Crystal  Space group  System  Functional  Remark  Result
tetragonal V<sub>3</sub>W<sub>4</sub>Mo  P4/mmm  neutral Va<sub>Mo</sub> center, Mo-rich conditions  ML-DFT-r2SCAN  -  E<sub>form</sub> 3.84 eV
orthorhombic Hf<sub>3</sub>Cd<sub>2</sub>S<sub>8</sub>  Pbam  -  ML-DFT-HSE06  -  estimated energy gap 1.99 eV
triclinic CdYNb<sub>2</sub>O<sub>3</sub>N<sub>3</sub>  P1  -  ML-DFT-HSE06  without LO-TO splitting  highest phonon wavenumber at q = 0 (without LO–TO splitting) 885 cm⁻¹
orthorhombic Ba<sub>21</sub>In<sub>28</sub>Si<sub>3</sub>As  Fdd2  -  ML-DFT-r2SCAN  -  shear modulus 18.1 GPa
monoclinic Ga<sub>2</sub>Ni<sub>3</sub>Pd<sub>42</sub>Pt  P2/c  -  ML-DFT-r2SCAN  -  plasma frequency ω<sub>p</sub> 3.99 eV
cubic Ba<sub>2</sub>AgIrO<sub>6</sub>  Fm-3m  -  ML-DFT-r2SCAN  -  E<sub>f</sub> -1.65 eV atom⁻¹
CaMg6Zn6  Immm  -  ML-DFT-r2SCAN  -  bulk modulus B<sub>0</sub> 54 GPa
rhombohedral TiSi<sub>2</sub>P<sub>2</sub>O<sub>11</sub>  R3m  -  ML-DFT-r2SCAN  -  average linear thermal expansion coefficient at room temperature 2.2 ppm/°C
ScAl<sub>3</sub>N<sub>4</sub>(010) [wurtzite (11-20)] covered by Os(0001)  -  -  ML-r²SCAN+rVV10  this method failed a lab check  ideal work of separation 2.56 J/m2
orthorhombic Sn<sub>3</sub>Al<sub>2</sub>In<sub>3</sub>  Cmcm  -  ML-DFT-r2SCAN  -  E<sub>f</sub> 0.12 eV atom⁻¹
La(SO4)Br  P21/c  (010) surface, from the bulk band edges  ML-DFT-r2SCAN  -  ionization potential 7.41 eV
monoclinic SnTi<sub>7</sub>O<sub>16</sub>(10-1) surface  P2<sub>1</sub>/m  -  an ML model of the study of adsorption in HSE06+D4 (starting from r²SCAN's structures)  -  H<sub>2</sub>O adsorption energy (HSE06+D4) -1.06 eV
DyRh2Ir3  P6/mmm  -  ML-DFT-r2SCAN  -  electron-phonon resistivity at 300 K 36.1 μΩ·cm
hexagonal Hg(SH)Br  P6<sub>3</sub>mc  -  ML-r²SCAN+rVV10  -  E<sub>f</sub> -0.29 eV atom⁻¹
hexagonal In<sub>2</sub>Mn<sub>4</sub>N<sub>3</sub>  P-6m2  neutral Va<sub>In</sub> center, In-rich conditions  ML-DFT-r2SCAN  -  E<sub>form</sub> 0.35 eV
Cmcm YGe3(001) on I-42m V3S(100), fit 2  -  -  ML-r²SCAN+rVV10  this method failed a lab check  ideal work of separation 2.68 J/m2
Cd(0001) on IrO2(100) (rutile structure)  -  -  ML-r²SCAN+rVV10  this method failed a lab check  ideal work of separation 1.94 J/m2
amorphous Nb<sub>0.7</sub>Si<sub>0.3</sub>O<sub>2.35</sub>–4H-SiC interface  -  -  ML-r²SCAN with hybrid band edges  a learned potential made the glass; this method failed a lab check  conduction band offset (barrier for electrons) 0.10 eV
a-Ge–As–Sb–Te–Se (14 at.% Ge, 26 at.% As, 11 at.% Sb, 43 at.% Te and 6 at.% Se)  -  -  ML-r²SCAN+D3  a learned potential made the glass  estimated electronic band gap ignoring tail states 1.08 eV
amorphous Co70Ta8Sb22  -  -  ML-DFT-r2SCAN  a learned potential made the glass  ΔE<sub>f</sub> 0.13 eV atom⁻¹
Br6K3U  No. 14  -  ML-r²SCAN+U and PBEsol+U  -  static dielectric constant ε<sub>0</sub> 6.9
monoclinic Ni<sub>2</sub>Sr<sub>8</sub>Au  C2/m  neutral Va<sub>Ni</sub> center, Ni-rich conditions  ML-DFT-r2SCAN  -  E<sub>form</sub> 0.12 eV
monoclinic Cr<sub>3</sub>NbS<sub>8</sub>  Cm  -  ML-DFT-r2SCAN  -  shear modulus 23.3 GPa
La3SbO3  P2/m  -  ML-DFT-r2SCAN  -  static dielectric constant ε<sub>0</sub> 26.9